# Values estimated by a neural network for known or invented materials (not simulated directly)

ML-r2SCAN+rVV10 run on SbO in P-1 finished: shear modulus = 14.3 GPa
ML-DFT-r2SCAN run on ZrMn₂N(102) in P4/nmm finished: specific surface energy = 1.74 J m⁻²